ML-r2SCAN+rVV10 predicts that NaPtPS$_4$ (I4/mcm) has a shear modulus of 10.5 GPa.
ML-r2SCAN predicts that Sr12In13Pd11Pt2 (P2/m) has a shear modulus of 23.4 GPa.
ML-r2SCAN predicts that ScPt3Zn2 (P-1) has a shear modulus of 59 GPa.
ML-r2SCAN+rVV10 predicts that beta-RbNdMo$_2$O$_8$ has a shear modulus of 20.2 GPa.